BaCuSeF (P4/nmm, #129) by ML-DFT-r2SCAN -> bulk modulus B0 59 GPa
Si2N2O (Cmc21), N on O's site by ML-DFT-r2SCAN (remark: further charges may be stable) -> charge-state transition level (+1/0) referenced to the VBM 0.1 eV